Formula & Space group & Functional & Result \\
\hline
In6W9C2N3O24 & C2/m & ML-PBEsol & phonon-limited resistivity at 300 K 72 μΩ cm \\
MnLiFrS$_2$ & I$\bar{4}$m2, no. 119 & ML-r2SCAN+rVV10 and HSE06 & static permittivity 8 \\